hexagonal Cr7Ca6P14 [P6_3/m] by ML-r²SCAN -> formation energy per atom -0.80 eV/atom